{"compound": "Si solute in Pd at 450 K", "method": "ML-r2SCAN", "free energy change per solute atom on segregation from the bulk to grain boundaries [eV]": -0.95}